Approximate values from a learned model for possibly hypothetical materials (not simulated directly)

Task: estimate the ML-r²SCAN result for Y3Zn2Al (#3).
Answer: reflectance at 650 nm 54.3 %

Q: What does ML-r2SCAN+U give for Sr2FeScO5(110) surface (#26)?
A: The mean of the two principal surface stresses (tension positive) is 0.32 N/m.

Q: What does ML-r2SCAN+rVV10 give for PtIrO4 (#12)?
A: The predicted Eg^SOC is 0.01 eV.

Task: estimate the ML-r2SCAN + spin-orbit coupling result for Ca2InBTe5 (#98).
Answer: Eg (r2SCAN+SOC) 0.73 eV

Task: estimate the ML-r2SCAN+rVV10 result for AuOs2I (#51).
Answer: imaginary dielectric function ε2 (interband only) at 1.5 eV 13.8

Task: estimate the ML-r2SCAN+rVV10 shifted to the HSE06 gap result for Ba4NI5 (#12).
Answer: ideal solar conversion efficiency of a 0.5 micron thick PV cell without phonon-assisted absorption 2.4 %

Q: What does ML-r2SCAN with HSE06 band edges give for V3Ir in contact with O-terminated diamond(111) (remark: this method failed a lab check)?
A: The p-type Schottky barrier is 2.03 eV.